Estimates, from a fitted model

Table. ML-estimated band gap [eV].
Cu0.54Ni1.46Sb2O7 | 2.82
cesium rubidium europium chloride (Cs2RbEuCl6) | 3.10
BTb(PS3)2 | 2.69
gallium lead oxide (Ga10Pb6O21) | 3.66
SbCeO3 | 2.19
lanthanum potassium iron selenide (LaKFe2Se5) | 0.64
RbLaS2O8 | 7.49
MnRu3Se4S3 | 0.87
lanthanum silver tin telluride (LaAgSnTe3) | 0.66
AuGe3P3 | 1.09
NaLaGeS4 | 3.28
Rb2Co(SeO3)2 | 3.58
aluminum gallium arsenide (Al0.81Ga0.19As) | 2.22
strontium vanadium rhodium oxide (Sr4VRhO8) | 1.51
rubidium nickel titanium oxide (Rb1.56Ni1.8Ti6.2O16) | 2.37
lanthanum neodymium yttrium oxide (La0.95Nd0.05YO3) [No. 62] | 5.69